Surrogate-model predictions

With surrogate r2SCAN, we obtain for B_i in charge state -1 in WSe2 (bulk 2H) a migration barrier of 1.22 eV.